Predictions of a model fitted to DFT

At the ML model of a dielectric-dependent hybrid+SOC level, the interface of BaTiO$_{3}$ with PbZrO$_{3}$ grown on SrSn$_{0.75}$Ti$_{0.25}$O$_{3}$(001) (remark: this method failed a lab check) shows a valence band step from PbZrO$_{3}$ to BaTiO$_{3}$ of -0.60 eV.